Formula & Space group & Case & Theory & Remark & Result \\
\hline
I4/mmm MoSi2(001) on R-3c Al2O3(01-12) & - & - & ML-r2SCAN+rVV10 with HSE06 band edges & this method failed a lab check & Schottky barrier to the conduction band 3.4 eV \\
SrCd3Hg4Se8 & P4/mmm & - & ML-r2SCAN+rVV10 & - & estimated electronic band gap 0.0 eV \\
HfCd$_5$Cs$_2$Se$_8$ & C2/c & - & ML-r2SCAN+rVV10 & - & K$_0$ 28 GPa \\
VAl$_2$S$_5$ & Cmcm & (310) surface plane & ML-r2SCAN meta-GGA & - & ionization potential 5.9 eV \\
MgB$_2$SiP$_4$ & Pmn2$_1$ & (210) surface plane & an ML model of the study of adsorption in HSE06 (starting from r2SCAN's structures) & - & HSE06 adsorption energy of H -0.4 eV \\
Hf in hcp Co at 500 K & - & - & ML-r2SCAN meta-GGA & - & Gibbs free energy of grain boundary segregation -0.7 eV \\
Rh$_2$Ru$_3$Ir$_{10}$Y$_3$Ca$_2$ & P4/mmm & - & ML-r2SCAN meta-GGA & - & estimated electronic band gap 0.0 eV \\
GaSb$_{0.5625}$As$_{0.4375}$/InSb$_{0.0625}$As$_{0.9375}$ interface grown on InAs(001) & - & - & ML-HSE06+SOC & this method failed a lab check & conduction band offset of InAs$_{0.9375}$Sb$_{0.0625}$ with respect to GaAs$_{0.4375}$Sb$_{0.5625}$ -0.5 eV \\
GaLuTeO$_6$ & P312 & - & ML-r2SCAN+U & - & formation energy from the elements -2.3 eV per atom \\
Fm-3m HoTe(100) on Pbca HfO2(001) & - & - & ML-r2SCAN+rVV10 with HSE06 band edges & this method failed a lab check; 4f levels left out & Schottky barrier to the conduction band 0.9 eV \\
film of amorphous La$_{0.6}$Si$_{0.4}$O$_{1.7}$ on InGaSb$_2$ & - & - & ML-r2SCAN with hybrid band edges & a learned potential made the glass; this method failed a lab check & conduction band offset (CBO, La$_{0.6}$Si$_{0.4}$O$_{1.7}$ relative to InGaSb$_2$) 3.5 eV \\
Sn solute in Ag at 650 K & - & - & ML-r2SCAN meta-GGA & - & Gibbs free energy of grain boundary segregation -0.1 eV \\
Fe3NiN3 & Pnma & (001) surface & ML-RPBE & - & RPBE-calculated adsorption energy E$_{ads}$ for OH 0.2 eV \\
Rb3W2Si2N8 & P-4m2 & - & ML-r2SCAN meta-GGA & - & electron-phonon resistivity at 300 K 62 μΩ-cm \\
Nb$_2$Mn$_2$Hg$_2$O$_9$ & P$\bar{3}$c1 & - & ML-r2SCAN+U & without LO-TO splitting & highest phonon wavenumber at q = 0 (without LO–TO splitting) 767 cm-1 \\
Aurivillius-phase W$_2$Bi$_2$O$_9$ & Pbcn & Tm$_{W}$, in the growth that favours it most & ML-r2SCAN with HSE06 band edges & further charges may be stable & defect formation energy E^f for a mid-gap Fermi level 3.0 eV \\